Estimated by a model fitted to DFT

I4/mcm W2B(001) on Pm-3m VRh3(110)
functional: ML-predicted r2SCAN+rVV10
interface separation energy: 5.58 J m⁻²

P-3m1 Sb2Te(0001) on P4/nmm CuMnAs(001)
functional: ML-predicted r2SCAN+rVV10
interface separation energy: 1.42 J m⁻²

Sc₂C (01-11)/Li₂ZrF₆ (10-10) interface
functional: ML-predicted r2SCAN+rVV10
remark: this method failed a lab check: work of separation
interface separation energy: 0.56 J m⁻²

MgCu₂ (100)/Rb₂Se₃ (010) interface
functional: ML-predicted r2SCAN+rVV10
remark: this method failed a lab check: work of separation
interface separation energy: 1.06 J m⁻²

Pbam Pb3O4(100) on P21/c HfO2(10-1)
functional: ML-predicted r2SCAN+rVV10
interface separation energy: 1.03 J m⁻²

Ta₂C (0001)/LaSeF (0001) interface
functional: ML-predicted r2SCAN+rVV10
remark: this method failed a lab check: work of separation
interface separation energy: 1.16 J m⁻²

Zr (0001)/CeO₂ (110) interface
functional: ML-predicted r2SCAN+rVV10
remark: this method failed a lab check: a work of adhesion's change between two substrates
work of interfacial separation per unit area: 3.64 J m⁻²

P4/mbm V3B2(110) on P63/mcm Sc5Si3(10-10)
functional: ML-predicted r2SCAN+rVV10
interface separation energy: 4.69 J m⁻²

ZnSnF₆ (01-12)/CaCO₃ (10-14) interface
functional: ML-predicted r2SCAN+rVV10
interface separation energy: 0.69 J m⁻²

ZrC (100)/TiN (100) interface
functional: ML-predicted r2SCAN+rVV10
interface separation energy: 1.44 J m⁻²

P41212 SiO2(001) on Fm-3m YN(100)
functional: ML-predicted r2SCAN+rVV10
interface separation energy: 2.85 J m⁻²

LaGa₂ (10-11)/RbBr (110) interface
functional: ML-predicted r2SCAN+rVV10
remark: this method failed a lab check: work of separation
interface separation energy: 0.42 J m⁻²